Machine-learning estimates, not calculations

formula	space group	case	theory	remark	result
Sc2O3	Ia-3	Co migration by the interstitial mechanism, bixbyite, charge +2	estimated hybrid DFT (HSE06)	-	migration barrier 1.38 eV
wurtzite aluminium nitride	-	N-vacancy-assisted migration of N-site Cl, q=+3	surrogate DFT (r2SCAN)	-	migration barrier 4.56 eV
β-carborundum	-	Pt–O complex (Pt_C–O_i)	ML-hybrid DFT (HSE06)	-	pairing energy (energy released on pairing) for Pt_C^{2+} + O_i^{0} ⇌ (Pt_C–O_i)^{2+} 0.98 eV
zinc-blende SiGe	F-43m	O on Si's site next to Y on Si's site, an ordered alloy	surrogate hybrid DFT (HSE06)	-	pairing energy (energy released on pairing) for neutral defects 1.37 eV
β-trisilicon tetranitride	-	C–S complex (C_N–S_N)	surrogate hybrid DFT (HSE06)	shallow levels aren't counted	(1+/0) thermodynamic transition level above the valence band edge 1.36 eV
HfSiO4	I41/amd	Ga on Hf's site next to a vacancy of O	ML-predicted hybrid DFT (HSE06)	-	pairing energy (energy released on pairing) for Ga_Hf^{1-} + v_O^{0} ⇌ (Ga_Hf–v_O)^{1-} 1 eV
monoclinic zirconium(IV) oxide	-	Mo–F complex (Mo_Zr–F_i)	surrogate hybrid DFT (HSE06)	-	pairing energy (energy released on pairing) for Mo_Zr^{2+} + F_i^{0} ⇌ (Mo_Zr–F_i)^{2+} -0.04 eV
calcium difluoride (CaF2)	Fm-3m	Ga–In complex (Ga_F–In_Ca)	ML-estimated hybrid DFT (HSE06)	-	pairing energy (energy released on pairing) for Ga_F^{0} + In_Ca^{1+} ⇌ (Ga_F–In_Ca)^{1+} 1.24 eV
α-quartz germanium(IV) oxide	P3121	B–Be complex (B_Ge–Be_Ge)	surrogate hybrid DFT (HSE06)	shallow levels aren't counted	acceptor ionization energy (0/1-) 2.12 eV
wurtzite zinc monoxide	-	Cu–Si complex (Cu_Zn–Si_O)	ML-estimated hybrid DFT (HSE06)	-	pairing energy (energy released on pairing) for E_F at midgap 0.87 eV
diamond (carbon)	-	Cu–H complex (Cu_i–H_i)	ML-predicted hybrid DFT (HSE06)	shallow levels aren't counted	(1+/0) thermodynamic transition level above the valence band edge 1.55 eV
diamond cubic elemental silicon	Fd-3m	Na–Si complex (Na_i–Si_i)	ML-hybrid DFT (HSE06)	-	pairing energy (energy released on pairing) for Na_i^{1+} + Si_i^{1-} + e⁻ ⇌ (Na_i–Si_i)^{1-} 1.23 eV
α-quartz silicon(IV) oxide	-	vanadium interstitial migration, q=+1	ML-DFT (r2SCAN)	-	migration barrier 0.72 eV
C54 titanium disilicide	-	Si-vacancy-assisted migration of Si-site Zr	ML-estimated DFT (r2SCAN)	-	migration barrier 1.56 eV
monoclinic HfO2	P21/c	interstitial F next to interstitial Li	estimated hybrid DFT (HSE06)	shallow levels aren't counted	(0/2-) thermodynamic transition level below the conduction band edge 0.01 eV
rutile tin(IV) oxide	P42/mnm	Ti–vacancy complex (Ti_Sn–v_O)	ML-hybrid DFT (HSE06)	shallow levels aren't counted	(2+/1+) thermodynamic transition level above the valence band edge 2.65 eV